AuZnRh2Sc4 (R-3m, rhombohedral) was studied in ML-r2SCAN meta-GGA, where its daylight through a 10 nm film equals 51.8 %.
Al2Cs2Sb2O7 (P-3m1, trigonal) (absolute temperature 300 K) was studied in ML-r2SCAN meta-GGA, where its lattice thermal conductivity (c) equals 1.44 W/(m K).
Within ML-r2SCAN+rVV10, Ca3GeSe4 (P4/mmm, tetragonal) is found to have a widest phonon gap of 2 cm-1.
Fe3Ga3Ge2 (Amm2) was studied in ML-r2SCAN meta-GGA, where its spin polarisation of current equals 37 %.
Within ML-r2SCAN with HSE06 band edges, Ge on Si's site in MgSiP2 (Pna21) (in the growth that favours it most) (remark: further charges may be stable) is found to have a formation energy with Fermi level at valence band top (charge +1) of 0.37 eV.
ordered GaSb0.625As0.375 (P-1, triclinic) was studied in ML-r2SCAN+rVV10 shifted to the HSE06 gap, where its onset of direct absorption at 1 per μm equals 0.90 eV.
Within ML-r2SCAN meta-GGA, ordered Zr2Se0.5S0.5 (C2/m, monoclinic) is found to have a reflectance (450 nm) of 48.7 %.
Within ML-r2SCAN meta-GGA, Ir18Al3Hf3Nd2 (Pmma, orthorhombic) (remark: 4f moments left out) is found to have a spin polarisation of current of 5 %.
Mn5Co (C2/m, monoclinic) was studied in ML-r2SCAN meta-GGA, where its magnetisation equals 0.036 T.
Au5LiRb3Cs (R-3m, rhombohedral) was studied in ML-r2SCAN shifted to the HSE06 gap, where its refractive index at 589 nm equals 3.35.
Within ML-r2SCAN meta-GGA, Sr3ScNi4 (P4/mmm) is found to have a volume of 22.0 Å³ per atom.
Mn6O (P-31c) was studied in ML-r2SCAN meta-GGA, where its states at the Fermi level equals 0.563 per eV per atom.